Machine-learning estimates, not calculations

| Formula | Functional | Remark | Result |
|---|---|---|---|
| Si-terminated RuSi (111) (caesium chloride type) with a CoAl (110) overlayer | surrogate r²SCAN+rVV10 | this method has passed no lab check, and failed one on pairs that react | interfacial cleavage energy 3.5 J/m² |
| cubic CoGa (110)/pyrite-type PdAs₂ (111) | surrogate r²SCAN+rVV10 | - | work of separation (WoS) 2.2 J/m² |
| CrB-type NiB (110)/tetragonal NbAs (103) | surrogate r²SCAN+rVV10 | - | work of separation (WoS) 2.59 J/m² |
| NiAs-type RhTe (101̄0)/orthorhombic BaB₂Se₆ (001) | surrogate r²SCAN+rVV10 | this method failed a lab check: work of separation | work of separation (WoS) 0.29 J/m² |
| P6/mmm MgB2(10-11) on P63mc CdSe(0001)B | surrogate r²SCAN+rVV10 | this method failed a lab check: work of separation | work of separation (WoS) 1.2 J/m² |
| Pm-3m AuZn(100) on I4/mmm TiH2(112) | surrogate r²SCAN+rVV10 | - | work of separation (WoS) 2.26 J/m² |
| F-43m TiNiSn(110) on R-3 Ba2BiSbO6(01-12) | surrogate r²SCAN+rVV10 | - | work of separation (WoS) 1.4 J/m² |
| rhombohedral Al₄C₃ (0001)/rhombohedral TlSbTe₂ (0001) | surrogate r²SCAN+rVV10 | - | work of separation (WoS) 0.33 J/m² |
| Pm-3n V3Si(100) on Pm-3m PrHg(111) | surrogate r²SCAN+rVV10 | - | work of separation (WoS) 2.65 J/m² |
| Pm-3m LaPb3(100) on P4132 Ta3Al2C(100) | surrogate r²SCAN+rVV10 | - | work of separation (WoS) 2.55 J/m² |
| TaSi₂ (101̄1) (C40 type) with an In (101) overlayer | surrogate r²SCAN+rVV10 | this method has passed no lab check, and failed one on pairs that react | interfacial cleavage energy 1.7 J/m² |
| orthorhombic ZrGe₂ (010)/hexagonal ZnO (112̄0) | surrogate r²SCAN+rVV10 | this method failed a lab check: work of separation | work of separation (WoS) 2.58 J/m² |
| tetragonal Pd₄S (110)/cubic SrO (100) | surrogate r²SCAN+rVV10 | this method failed a lab check: work of separation | work of separation (WoS) 1.48 J/m² |
| orthorhombic Ti₃B₄ (001)/monoclinic BiVO₄ (111̄) | surrogate r²SCAN+rVV10 | this method failed a lab check: work of separation | work of separation (WoS) 2.38 J/m² |
| cubic TmMg (100)/orthorhombic CoAsS (100) | surrogate r²SCAN+rVV10 | this method failed a lab check: work of separation | work of separation (WoS) 3.03 J/m² |
| monoclinic CoGe (001)/tetragonal BaTiO₃ (100) | surrogate r²SCAN+rVV10 | this method failed a lab check: work of separation | work of separation (WoS) 1.99 J/m² |